Rough figures, taken from calculations and perturbed at random

α-quartz SiO2, Zr-F pair (Zr_Si–F_i) by approximate HSE06 hybrid DFT (remark: Zr_Si–F_i can rearrange into a lower defect; F_i can rearrange into a lower defect) → complex binding energy ((Zr_Si–F_i)^{-} formed from Zr_Si^{0} + F_i^{-}, energy cost of separating the pair) 0.91 eV
4H-SiC, As-N pair (As_Si–N_C) by approximate HSE06 hybrid DFT → transition level ε(+/0) measured from the VBM 1.65 eV
hexagonal La2O3, Zr-O pair (Zr_La–O_i) by approximate HSE06 hybrid DFT → transition level ε(+/−) measured from the VBM 2.46 eV
Al2O3 (C2/m, No. 12), N hopping between interstitial positions, θ-phase, charge state -3 by approximate HSE06 hybrid DFT → [0 1 0] migration barrier 1.6 eV
rutile TiO2, Al dopant on a Ti site (Al_Ti) by approximate HSE06 hybrid DFT (remark: sensitive to the host's soft mode) → transition level ε(0/−) measured down from the CBM 3.03 eV
Si2N2O (Cmc21), O on N's site next to a vacancy of N by approximate HSE06 hybrid DFT (remark: v_N can rearrange into a lower defect) → complex binding energy ((O_N–Vac_N)^{2+} formed from O_N^{+} + Vac_N^{+}, energy cost of separating the pair) -0.45 eV
β-Ga2O3, Al-Ge pair (Al_Ga–Ge_Ga) by approximate HSE06 hybrid DFT → complex binding energy (Fermi level in the middle of the gap, energy cost of separating the pair) 0.31 eV
zincite (ZnO), Ag-Li pair (Ag_Zn–Li_Zn) by approximate HSE06 hybrid DFT → transition level ε(−/2−) measured from the VBM 1.58 eV
hexagonal GaN, C-vacancy pair (C_N–Vac_Ga) by approximate HSE06 hybrid DFT (remark: C_N–v_Ga(0) can rearrange into a lower defect; C_N–v_Ga can rearrange into a lower defect) → complex binding energy ((C_N–Vac_Ga)^{0} formed from C_N^{0} + Vac_Ga^{0}, energy cost of separating the pair) 2.7 eV
wurtzite AlN (P63mc), Ge on Al's site next to Zr on Al's site by approximate HSE06 hybrid DFT → complex binding energy ((Ge_Al–Zr_Al)^{2+} formed from Ge_Al^{+} + Zr_Al^{+}, energy cost of separating the pair) -0.8 eV
diamond cubic Si, Sb-O pair (Sb_Si–O_i) by approximate HSE06 hybrid DFT → complex binding energy (Fermi level at the valence band maximum, energy cost of separating the pair) 0.19 eV
monoclinic HfO2, Ca-Ta pair (Ca_Hf–Ta_Hf) by approximate HSE06 hybrid DFT → transition level ε(−/2−) measured from the VBM 5.38 eV
cubic Y2O3 (Ia-3, No. 206), Zr-vacancy pair (Zr_Y–Vac_Y) by approximate HSE06 hybrid DFT (remark: the host may rearrange around Zr_Y–v_Y(+1)) → complex binding energy ((Zr_Y–Vac_Y)^{+} formed from Zr_Y^{+} + Vac_Y^{0}, energy cost of separating the pair) 0.28 eV
h-BN (P63/mmc), B on N's site next to Si on B's site by approximate HSE06 hybrid DFT → complex binding energy ((B_N–Si_B)^{0} formed from B_N^{-} + Si_B^{+}, energy cost of separating the pair) 1.63 eV
MgO (Fm-3m, No. 225), Sc-vacancy pair (Sc_Mg–Vac_O) by approximate HSE06 hybrid DFT (remark: at or just beyond a band edge in HSE06) → transition level ε(0/−) measured from the VBM 6.95 eV
HfSiO4 (I4_1/amd, No. 141), Ta hopping between interstitial positions, zircon-type, charge state +2, unpaired electrons: 1 by approximate r2SCAN meta-GGA → [0 0 1] migration barrier 0.21 eV